Machine-learning estimates, not calculations

When orthorhombic GeSe(001) covered by hexagonal PdTe(0001) is calculated with estimated r2SCAN+rVV10 (remark: this method failed a lab check: work of separation), the work of separation is 0.93 J/m².
When Cmcm BaPd(010) on P63/mmc Ti2GaN(10-11) is calculated with estimated r2SCAN+rVV10, the work of separation is 1.33 J/m².
When ε-Cu₁₅Si₄(110) covered by tetragonal TiAl(101) is calculated with estimated r2SCAN+rVV10, the work of separation is 3.33 J/m².
We ran estimated r2SCAN+rVV10 on Ag(111) on a LiF(001) substrate (remark: this method failed a lab check: a work of adhesion's change between two substrates) and found that its work of separation is 0.36 J/m².